crystal; space group; case; theory; remark; ionization energy [eV]
PbAs2Te4; C2/m, #12; (0 0 1)-oriented surface; ML-r²SCAN+rVV10; -; 4.91
Hg3H2As2O8; P2, #3; (1 2 0)-oriented surface; ML-r2SCAN; -; 7.20
Cs6Mg3WS2O7; Ama2, #40; (0 1 0)-oriented surface; ML-r2SCAN; -; 2.75
Ca2RhN5; Pna2_1, #33; (0 1 0)-oriented surface; ML-r2SCAN; -; 3.37
BiSc3S6; P2_1/m, #11; (2 0 -1)-oriented surface; ML-r2SCAN; -; 5.70
Hf3O4H4; Pmmn, #59; (1 0 0)-oriented surface; ML-r2SCAN; -; 5.27
BaThS3; Cmcm, #63; (0 1 0)-oriented surface; ML-r2SCAN; -; 4.70
Ba4Co5SiPO12; I-4; (101) surface; ML-r2SCAN; -; 3.31
Ba4Te3Se; Pmn21; (010) surface; ML-r²SCAN+rVV10; -; 4.43
BaCu2O2; I4_1/amd, #141; (1 1 2)-oriented surface; ML-r2SCAN; -; 3.93
C8H9N3O; P-1, #2; (0 1 1)-oriented surface; ML-r²SCAN+rVV10; -; 5.56
NaLiAl2Sn2S8; Imma, #74; (1 0 1)-oriented surface; ML-r2SCAN; -; 5.37
Mg6HgO8; Fm-3m, #225; (1 1 1)-oriented surface; ML-r2SCAN; -; 5.38
Ca2MgBi2; Cmc2_1, #36; (1 0 0)-oriented surface; ML-r2SCAN; -; 4.05
LaTa2NbN6; C2/m, #12; (1 0 -1)-oriented surface; ML-r2SCAN; -; 5.10
langasite-type Ca3Al3NbSi2O14; -; (10-10)-oriented surface; ML-r2SCAN; -; 6.79
AlTl3S6; I41/amd; (001) surface; ML-r²SCAN+rVV10; -; 5.47
CaMnTeO6; P312; (0001) surface; ML-r2SCAN; -; 4.99
Sr2Sc2O5; Immm, #71; (1 0 5)-oriented surface; ML-r2SCAN; -; 4.63
La4AgBiO4; P-1; (110) surface; ML-r²SCAN+rVV10; -; 2.83
BaO; Pm-3m, #221; (2 2 1)-oriented surface; ML-r2SCAN; -; 2.98
KTeAsF; P1, #1; (1 0 1)-oriented surface; ML-r2SCAN; -; 4.43
K2GdTl2I12; P-1; (001) surface; ML-r²SCAN+rVV10; -; 6.36
LiAc(SO4)2; P-3m1, #164; (10-12)-oriented surface; ML-r2SCAN; -; 7.34
Sc4Be2VIn2N9; Pmn2_1, #31; (0 1 0)-oriented surface; ML-r2SCAN; -; 4.65
Ce7ZrN8H8; F-43m, #216; (3 3 1)-oriented surface; ML-r2SCAN; -; 3.94
M′-type NdTaO4; -; (0 1 0)-oriented surface; ML-r2SCAN; 4f levels left out; 7.51
CaMgGe2N4; R-3m, #166; (01-12)-oriented surface; ML-r²SCAN+rVV10; -; 4.18
CsReO4; Pbcn, #60; (1 0 0)-oriented surface; ML-r²SCAN+rVV10; -; 7.36
MnNb2O6; P-1; (01-1) surface; ML-r2SCAN; -; 5.95
Mg2ScPaN4; Pmn21; (010) surface; ML-r2SCAN; -; 4.34
BaCa2F6; C2/m; (10-1) surface; ML-r2SCAN; -; 7.96